Q: What does ML-DFT (r2SCAN) give for Ga₂PdLa in Cmmm?
A: The plasma frequency is 4.37 eV.

Task: estimate the ML-r²SCAN+rVV10 with HSE06 band edges result for Al3Sc(111) on HfSiO4(101) (zircon structure).
Answer: Schottky barrier height for electrons 2.88 eV

Q: What does ML-r²SCAN+U give for WCr₃Zn₁₂O₂₄ in P2₁/c?
A: The static relative permittivity is 15.3.

Task: estimate the ML-DFT (r2SCAN) result for In₀.₄₄Al₀.₂₃Si₀.₁₉Sn₀.₁₄Ox glass (remark: a learned potential made the glass).
Answer: static relative permittivity 11.6

Task: estimate the ML-DFT (r2SCAN) result for Fe₇Y₂ in R-3m.
Answer: plasma frequency 3.00 eV

Q: What does ML-DFT (r2SCAN) give for CdCaTe₂ in P-42₁m?
A: The formation energy per atom is -1.14 eV per atom.

Q: What does ML-r²SCAN on a learned potential's paths give for Irᵢ diffusion in LaIrTm in P-62m (path: the easiest)?
A: The Em is 0.74 eV.

Task: estimate the ML-DFT (r2SCAN) result for BaPd3Al2 in P63/mmc.
Answer: plasma frequency 4.89 eV

Q: What does ML-DFT (r2SCAN) give for a film of BaCo on HfSiO₄ (remark: a learned potential made the glass)?
A: The W_sep (unrelaxed) is 2.09 J m-2.

Task: estimate the ML-r²SCAN with HSE06 band edges result for Hf3Si2 on Ge(001) (remark: this method failed a lab check).
Answer: Schottky barrier height for electrons 0.50 eV

Q: What does ML-r²SCAN+rVV10 with HSE06 band edges give for InVO₄ (010)/SrZn₂As₂ (0001)?
A: The ΔEv (film relative to the substrate) is -3.56 eV.

Q: What does ML-DFT-PBEsol give for TlLi₂CsGeO₄ in Ima2?
A: The bulk elastic modulus is 45.0 GPa.

Task: estimate the ML-r²SCAN+U result for Mn₁₁As₂O₁₆ in C222 (remark: without LO-TO splitting).
Answer: highest-frequency Γ mode without LO–TO splitting 678 cm^-1

Task: estimate the ML-DFT (r2SCAN) result for Ta3V2Ru in P4/mmm.
Answer: formation energy per atom -0.21 eV per atom

Q: What does an ML model of a learned potential give for silicon tantalum aluminum oxynitride glass (Si₀.₆₅Ta₀.₂₉Al₀.₀₆O₁.₃₆N₀.₅₀₃)?
A: The mass density is 4.12 g/cc.

Task: estimate the ML-DD-RSH-CAM result for an Al(Si) center in orthorhombic Ru₂Si₃ (remark: further charges may be stable).
Answer: (0/-) charge transition level above the VBM 0.00 eV

Task: estimate the ML-DFT-PBEsol result for AuCoSc in Pnma.
Answer: resistivity ρ at 300 K 54 μΩ·cm

Q: What does ML-DFT (r2SCAN) give for Mg₄YSr₃ in P4/mmm?
A: The bulk elastic modulus is 25.1 GPa.

Task: estimate the ML model of a dielectric-dependent hybrid+SOC result for LaInO₃/KTaO₃ (substrate: PbSnO₃(001)) (remark: this method failed a lab check).
Answer: ΔEc (second layer relative to the first layer) -1.33 eV

Q: What does an ML model of a dielectric-dependent hybrid+SOC give for β-AlGaO3/β-Al0.75Ga1.25O3 on β-Al0.75In0.25GaO3(010) (remark: this method failed a lab check)?
A: The ΔEc (second layer relative to the first layer) is -0.31 eV.

Q: What does ML-DFT (r2SCAN) give for Mn₂TcSn₂Nb₃ in C2?
A: The bulk elastic modulus is 143 GPa.

Task: estimate the ML-r²SCAN with HSE06 band edges result for K on Ca's site in KCaP3O9 in P-6c2 (in the growth that favours it most) (remark: further charges may be stable).
Answer: E_form (EF at midgap) -0.14 eV

Task: estimate the ML-DFT (r2SCAN) result for silicon aluminum oxynitride glass (Si₀.₉Al₀.₁O₁.₃₇N₀.₃₈₆) (remark: a learned potential made the glass).
Answer: static relative permittivity 5.04

Q: What does ML-DFT (r2SCAN) give for W₂ZnO₆ in C2/m?
A: The κL (avg., isotopically pure, 300 K, r2SCAN-BTE) is 3.6 W/(m K).